Neural-network predictions for known or invented materials (not simulated directly)

Ni$_3$Zn$_{10}$ (Cm, No. 8) / ML-DFT-r2SCAN / product of resistivity and mean free path 13.3 ×10⁻¹⁶ Ω m²
Sr4LaCu2Ag3 (P63mc) / ML-DFT-r2SCAN / product of resistivity and mean free path 31.6 ×10⁻¹⁶ Ω m²
IrMn$_2$Zn$_3$ (Cmmm, No. 65) / ML-DFT-r2SCAN / product of resistivity and mean free path 18.7 ×10⁻¹⁶ Ω m²
Zr$_2$CoAl$_3$ (R$\bar{3}$m, No. 166) / ML-DFT-r2SCAN / product of resistivity and mean free path 22.4 ×10⁻¹⁶ Ω m²